| Formula | Symmetry | Method | Conduction-band spin-splitting coefficient α [eV Å] |
|---|---|---|---|
| K3IrH6 | Fm-3m, no. 225 | ML-r2SCAN + SOC | 0.0000 |